Estimates for ideal, clean interfaces

Q: What does estimated r2SCAN+rVV10 give for P6/mmm YSi2(10-10) on Fm-3m VN(100)?
A: The W_sep is 1.65 J/m².

Q: What does estimated r2SCAN+rVV10 give for the ThTe (110)/TiO2 (112) (I4_1/amd) interface (remark: this method failed a lab check: work of separation)?
A: The W_sep is 1.74 J/m².